Rough figures, taken from calculations and perturbed at random.

Approximate hybrid DFT (HSE06) binding energy (positive if they attract) (between neutral defects) for the complex formed by Na substituting for Sr and F substituting for O in antiferrodistortive strontium titanate (remark: sensitive to the host's soft mode; the perfect host can distort, which the reference lacks): about 2.6 eV.
The entry for migration of the F interstitial in tetragonal tin monoxide (singly negative) records the approximate hybrid DFT (HSE06) migration barrier (within the (0 0 1) plane) as about 0.2 eV.
We consider the complex formed by Sr substituting for Zr and Al substituting for Zr in monoclinic zirconia (remark: the host may rearrange around Al_Zr–Sr_Zr(-1)), for which the approximate DFT (r2SCAN) transition level above valence band (-1/-3) is 1.0 eV.
With exchange and correlation described by approximate hybrid DFT (HSE06), the metastable transition level below conduction band (-1/-2) for the complex formed by the O self-interstitial and Al substituting for Ga in monoclinic IGZO (InGaZnO4) (No. 10, an ordered alloy) is about 0.41 eV.
At the approximate DFT (r2SCAN) level, the top of the highest hop in which the guest moves for vacancy-assisted diffusion of substitutional Mg on Ta sites in rock-salt tantalum carbide (remark: The lowest form has the vacancy as far from the guest as the definition allows, so they may repel, and be kept together only by the definition) is about 2.8 eV.
Checked the approximate r2SCAN (VASP, relaxed) shift of the electron barrier for boron incorporated in the film on the silicon site surrounded by 4 titanium and 2 silicon atoms (site 2) in sample 14 of silicon contacted with amorphous Ti0.50Si0.50 and got about 0.0 eV.
In this work, the segregation energy per defect for a Σ13(510) grain boundary in W with P in hole 1 at the approximate r2SCAN (Ansatz, on a learned potential's structure, mesh ang: 32) level is about -3.73 eV.
Density functional theory with approximate DFT (r2SCAN) puts the partition energy (inside Ge less inside Si0.25Ge0.75) for Cu as an interstitial at the interface of Ge on Si0.25Ge0.75(001) (1.59×10¹⁴ per cm²) (remark: another sort of site lies lower; the alloy is an ordered stand-in) at about 0.25 eV.
Here the binding energy (positive if they attract) (Se_Si(0) + Sn_Si(0) → Se_Si–Sn_Si(0)) for the complex formed by substitutional Sn and substitutional Se in silicon-I is given by approximate DFT (r2SCAN) as 0.29 eV.
The approximate hybrid DFT (HSE06) value of the transition level below conduction band (+1/0) for the complex formed by Mg substituting for Al and Mg substituting for Al in α-alumina (No. 167) is 7.63 eV.
Checked the approximate hybrid DFT (HSE06) binding energy (positive if they attract) (between neutral defects) for the complex formed by P substituting for Si and P substituting for Si in zircon-type ZrSiO4 and got about 1.2 eV.
In this work, the shift of the electron barrier for sample 10 of the junction between Si0.5Ge0.5 and amorphous Ti0.50(Si,Ge)0.50 with Al in place of Ge (atomic layer 1, site 2, first coordination shell: 3 Ti, 2 Ge, 1 Si) at the approximate r2SCAN (VASP, relaxed) level is 0.2 eV.
For the complex formed by a N monovacancy and C substituting for B in h-boron nitride (remark: C_B–v_N can rearrange into a lower defect), approximate DFT (r2SCAN) gives the binding energy (positive if they attract) (C_B(0) + v_N(0) → C_B–v_N(0)) as about 2.4 eV.
For arsenic occupying Ge or Si lattice sites at the interface of Si0.5Ge0.5 on (001)-oriented silicon (1.69×10¹⁴ per cm²) (remark: the alloy is an ordered stand-in), the energy relative to the main interface site (in place of Si, in the interior of Si0.5Ge0.5) expected from approximate DFT (r2SCAN) is 0.15 eV.
Next is migration of the Zr interstitial in zinc-blende ZnSe (singly positive, unpaired electrons: 3) (remark: The search reached its limit of time before it had tried every likely hop, so a lower path is likelier than usual; If the spin changes on the way, to 1 unpaired electrons, the barrier in r2SCAN could be as low as 0.78 eV), where approximate hybrid DFT (HSE06) puts the migration barrier (in all three dimensions) at about 2.13 eV.
Modelling S on P's site next to Si on In's site in zinc-blende InP (F-43m) with approximate hybrid DFT (HSE06), one finds that the binding energy (positive if they attract) (between neutral defects) is about -0.25 eV.
For a system consisting of vacancy-assisted diffusion of substitutional N on As sites in zinc-blende gallium arsenide (singly positive), the approximate DFT (r2SCAN) migration barrier (in all three dimensions) is about 2.70 eV.
